ML-DD-r2SCANH with spin-orbit coupling gives orthorhombic Sr3Ge9As3PI12 (space group Imm2, No. 44) an estimated band gap of 1.1 eV. ML-HSE06 predicts that VNi6Zn5 (space group Cmmm) has an estimated band gap of 0.0 eV. ML-HSE06 predicts that monoclinic Li3Y2TiS6 (space group C2/m, No. 12) has an estimated band gap of 1.9 eV. ML-HSE06 gives tetragonal Sr2Au4AsSn3 (space group P-4m2, No. 115) an estimated band gap of 0.0 eV. ML-HSE06 gives orthorhombic VNi2Ir (space group Amm2, No. 38) an estimated band gap of 0.0 eV. ML-HSE06 predicts that AlGeTe3 (space group R-3) has an estimated band gap of 1.6 eV. ML-HSE06 gives hexagonal Na2TaAgSbSe4S2 (space group P63mc, No. 186) an estimated band gap of 0.0 eV. ML-HSE06 gives SbPO3 (space group P21/c) an estimated band gap of 4.6 eV. ML-HSE06 gives tetragonal CsK3Mn4Te8 (space group P-42m, No. 111) an estimated band gap of 0.0 eV. ML-HSE06 gives tetragonal Sc2Ga2CoNiAu2 (space group P4mm, No. 99) an estimated band gap of 0.0 eV. ML-HSE06 predicts that orthorhombic SrTh(FeO3)2 (space group Pmc21, No. 26) has an estimated band gap of 3.6 eV. ML-DD-RSH-CAM with spin-orbit coupling predicts that monoclinic PSbO5 (space group C2/c, No. 15) has an estimated band gap of 7.1 eV. ML-HSE06 gives Y2BaS4 (space group C2/m) an estimated band gap of 2.8 eV. ML-HSE06 gives orthorhombic Ce2TiS5 (space group Pbam, No. 55) an estimated band gap of 0.5 eV. ML-HSE06 predicts that Cs2KWCl6 (space group P42/mbc) has an estimated band gap of 3.0 eV. ML-HSE06 gives hexagonal SrPtS3 (space group P63/mmc, No. 194) an estimated band gap of 1.3 eV. ML-HSE06 predicts that ZnAlAsTe (space group Cc) has an estimated band gap of 2.3 eV. ML-HSE06 gives triclinic MnVMoO6 (space group P-1, No. 2) an estimated band gap of 2.0 eV. ML-HSE06 predicts that hexagonal BrTi4N3 (space group P63/mcm, No. 193) has an estimated band gap of 0.0 eV. ML-HSE06 predicts that tetragonal SnSiSe4 (space group I-42m, No. 121) has an estimated band gap of 1.4 eV. ML-HSE06 gives trigonal CsNaTlF5 (space group P3, No. 143) an estimated band gap of 5.0 eV. ML-HSE06 gives BeNiRhO4 (space group Imma) an estimated band gap of 0.1 eV. ML-HSE06 predicts that cubic La8InAl7O24 (space group Pm-3m, No. 221) has an estimated band gap of 5.0 eV. ML-HSE06 gives Ra2Sc2O5 (space group C2/c) an estimated band gap of 4.6 eV.